Surrogate-model predictions

compound; method; remark; result
Na(110) grown on Cr₂AlC(0001); surrogate r2SCAN+rVV10; -; work per unit area to separate the interface into two free surfaces 1.3 J/m^2
interface between Pb(001) and Sr-ended SrVO₃(001) (cubic perovskite type); surrogate r2SCAN+rVV10; this method has passed no lab check, and failed one on pairs that react; reversible work per unit area to separate the interface into two free surfaces 0.59 J/m^2
YSi(010) grown on ZrPtGe(101); surrogate r2SCAN+rVV10; -; work per unit area to separate the interface into two free surfaces 2.41 J/m^2
PbS(110) grown on LaScO₃(100); surrogate r2SCAN+rVV10; -; work per unit area to separate the interface into two free surfaces 0.94 J/m^2